| crystal | symmetry | functional | formation energy [eV per atom] |
|---|---|---|---|
| Sc2AuGa | Fm-3m, cubic | ML-DFT-r2SCAN | -0.75 |